Predictions of a model fitted to DFT for possibly hypothetical materials (not simulated directly)

K2TiW3O12 (space group R-3m) was studied in ML-DFT (r2SCAN), where its electron band mass equals 1.5 m₀. a-Si17.4La12Ta4P2.9O51N12.7 was studied in ML-r2SCAN with HSE06's shift (remark: a learned potential made the glass; this method failed a lab check), where its estimated Tauc-plot optical bandgap equals 4.5 eV. C26H8F2N4S4 (space group P-1) was studied in ML-hybrid DFT (HSE06), where its estimated band-gap energy equals 0.7 eV. HfP2Ir16Pd4Au (space group P-6m2) was studied in ML-DFT (r2SCAN), where its ħω_p equals 3.9 eV. Nb8Co3Ge4N (space group P-3m1) was studied in ML-DFT (r2SCAN) (remark: without LO-TO splitting), where its ω_max(Γ) equals 469 cm-1. Within ML-DFT (r2SCAN), Co17P8 (space group Fm-3m) is found to have a ħω_p of 1.8 eV. the BaZrO3–BaxCa1−xTiO3 (x = 0.5) heterointerface, pseudomorphic on BiGa0.75In0.25O3(001) was studied in an ML model of a dielectric-dependent hybrid+SOC (remark: this method failed a lab check), where its conduction band lineup (second layer measured from the first layer) equals -1.3 eV. Na2Si2Se5 (space group Cmcm) was studied in ML-r2SCAN+rVV10 (remark: without LO-TO splitting), where its ω_max(Γ) equals 501 cm-1. Within ML-DFT (r2SCAN), Na5AgP6O18 (space group P1) is found to have a hole effective mass mh* of 25 m₀. Within ML-DFT (r2SCAN), a neutral Hf vacancy in HfNiSn5 (space group P4/mmm) (Hf-rich) is found to have a defect formation enthalpy ΔHf of 0.2 eV. YAgO2 (space group R-3m) was studied in ML-hybrid DFT (HSE06), where its estimated band-gap energy equals 3.8 eV. Hf4Zr9Si3 (space group Cmcm) was studied in ML-DFT (r2SCAN) (remark: without LO-TO splitting), where its ω_max(Γ) equals 311 cm-1.